Rough figures, taken from calculations and perturbed at random.

According to approximate r²SCAN (Ansatz, on a learned potential's structure, mesh ang: 32), the E_seg per defect for the W Σ11(332) GB with F substituted at its most open site and H at its most compressed site equals -1.01 eV.
Q: What is the approximate HSE06 metastable E(5+/4+) - E_VBM for a Zr–C defect pair (Zr_Hf–C_O) in ferroelectric orthorhombic hafnium dioxide (remark: the host may rearrange around C_O–Zr_Hf(+4); C_O–Zr_Hf(+4) may not be converged)? A: 1.72 eV.
With approximate HSE06 + SOC, the conduction band offset ΔEc (positive if lower in In0.8125Al0.1875As) for the interface of Al0.1875In0.8125As with In0.875Ga0.125As0.875P0.125, pseudomorphic on InAs(001) is -0.1 eV.
This section concerns a Li–N defect pair (Li_i–N_As) in zinc-blende gallium(III) arsenide, whose E_bind (energy released on pairing) for neutral defects in approximate HSE06 is -0.18 eV.
